{"compound": "Al9Mg2Sr3(123) surface", "space_group": "Immm", "method": "ML-DFT-r2SCAN", "surface formation energy [J m-2]": 0.85}